trigonal In<sub>2</sub>MoO<sub>11</sub>Sb<sub>2</sub> (space group P-31m)
functional: ML-DFT-r2SCAN
vibrational energy at 0 K: 70.4 meV atom⁻¹

monoclinic gadolinium orthotantalate (GdTaO<sub>4</sub>) (space group C2/c)
functional: ML-DFT-PBEsol
electronic polarisability: 10.0 Å³ per formula unit

monoclinic BaCaSe<sub>4</sub>Sr<sub>2</sub> (space group P2/m)
functional: ML-r2SCAN+rVV10 and r2SCAN
polaron effective mass m<sub>p</sub>* (holes): 1.04 m_e

rhombohedral C<sub>3</sub>La<sub>2</sub>N<sub>6</sub> (space group R-3c)
functional: ML-DFT-r2SCAN
estimated V(∂E<sub>g</sub>^dir/∂V): -1.89 eV

monoclinic C<sub>9</sub>H<sub>20</sub>N<sub>2</sub>O<sub>4</sub> (space group P2<sub>1</sub>)
functional: ML-r2SCAN+rVV10
energy difference between the first and second conduction bands: 0.03 eV

orthorhombic CaGa<sub>3</sub>La<sub>3</sub> (space group Imm2)
functional: ML-DFT-PBEsol
cell volume per atom: 28.1 Å³ per atom

monoclinic Al<sub>3</sub>Ge<sub>2</sub>KO<sub>9</sub> (space group Pm)
functional: ML-DFT-r2SCAN
net magnetic moment μ: 0.000 μB/atom

monoclinic Au<sub>2</sub>FeSi (space group C2/m)
functional: ML-DFT-r2SCAN
magnetisation μ<sub>0M</sub>: 0.010 T

rhombohedral FeLa<sub>2</sub>Zn<sub>16</sub> (space group R3m)
functional: ML-DFT-r2SCAN
mean interband ε″ (800–2500 nm): 55.7

monoclinic Ba<sub>3</sub>N<sub>6</sub>Si<sub>2</sub>Sr<sub>2</sub> (space group C2/c), Mn at the Si position (Mn<sub>Si</sub>), in the growth that favours it most
functional: ML-r2SCAN with HSE06 band edges
remark: further charges may be stable
defect formation energy at the valence band maximum (q = +2): -0.99 eV

rhombohedral BaGeH<sub>6</sub> (space group R-3m)
functional: ML-r2SCAN+SOC
valence-band spin-splitting strength α<sub>v</sub>: 0.0000 eV Å

Ba2CdRuO6 (space group Fm-3m)
functional: ML-DFT-r2SCAN
DOS at E<sub>F</sub> with SOC: 0.522 per eV per atom